- SrZrO3/KTaO3 on CaZr0.75Ti0.25O3(001): an ML model of a dielectric-dependent hybrid + spin-orbit coupling (remark: this method failed a lab check) conduction band lineup (second layer measured from the first layer) -1.82 eV
- KNbO3/SrHf0.5Ti0.5O3 on HTaO3(001): an ML model of a dielectric-dependent hybrid + spin-orbit coupling (remark: this method failed a lab check) conduction band lineup (second layer measured from the first layer) 1.68 eV
- LaGaO3/Y0.5Bi0.5Al0.25Lu0.75O3 on LaAl0.25Sc0.75O3(001): an ML model of a dielectric-dependent hybrid + spin-orbit coupling (remark: this method failed a lab check) conduction band lineup (second layer measured from the first layer) -0.22 eV
- β-In0.5Ga1.5O3/β-Ga2O3 on β-Ga2O3(−201): an ML model of a dielectric-dependent hybrid + spin-orbit coupling (remark: this method failed a lab check) conduction band lineup (second layer measured from the first layer) 0.17 eV